SnO$_{2}$–GeO$_{2}$–In$_{2}$O$_{3}$ glass (69.1 mol% SnO$_{2}$, 26.2 mol% GeO$_{2}$, 4.7 mol% In$_{2}$O$_{3}$); ML-DFT (r2SCAN) (remark: a learned potential made the glass); dielectric constant κ (static): 13.4
Zr$_{0.67}$B$_{0.33}$O$_{0.45}$N$_{0.92}$ glass; ML-DFT (r2SCAN) (remark: a learned potential made the glass); dielectric constant κ (static): 23.5
Co$_{7}$B$_{23}$N$_{19}$H$_{51}$ glass (at.%, mass density 1.964 g cm⁻³); ML-DFT (r2SCAN) (remark: a learned potential made the glass); dielectric constant κ (static): 6.46
Zr$_{0.51}$Al$_{0.42}$Ba$_{0.07}$O$_{0.77}$N$_{0.63}$ glass; ML-DFT (r2SCAN) (remark: a learned potential made the glass); dielectric constant κ (static): 18.9
amorphous Nb81Ba19 oxide; ML-DFT (r2SCAN) (remark: a learned potential made the glass); dielectric constant κ (static): 20.9
SiO$_{2}$–B$_{2}$O$_{3}$–SrO–Lu$_{2}$O$_{3}$ glass (53.4 mol% SiO$_{2}$, 19.9 mol% B$_{2}$O$_{3}$, 22.4 mol% SrO, 4.3 mol% Lu$_{2}$O$_{3}$); ML-DFT (r2SCAN) (remark: a learned potential made the glass); dielectric constant κ (static): 6.34
amorphous Zr73Mg27 oxynitride with 39% N; ML-DFT (r2SCAN) (remark: a learned potential made the glass); dielectric constant κ (static): 24.6
B$_{2}$O$_{3}$–Na$_{2}$O glass (92 mol% B$_{2}$O$_{3}$, 8 mol% Na$_{2}$O); ML-DFT (r2SCAN) (remark: a learned potential made the glass); dielectric constant κ (static): 4.16
Nb$_{20}$As$_{7}$Se$_{73}$ glass (at.%); ML-DFT (r2SCAN) (remark: a learned potential made the glass); dielectric constant κ (static): 13.2
amorphous Sn73Al18In9 oxide; ML-DFT (r2SCAN) (remark: a learned potential made the glass); dielectric constant κ (static): 13.9
ZrO$_{2}$–HfO$_{2}$–SiO$_{2}$ glass (63 mol% ZrO$_{2}$, 30 mol% HfO$_{2}$, 7 mol% SiO$_{2}$); ML-DFT (r2SCAN) (remark: a learned potential made the glass); dielectric constant κ (static): 20.9
amorphous Al51Si40Y9 oxide; ML-DFT (r2SCAN) (remark: a learned potential made the glass); dielectric constant κ (static): 7.05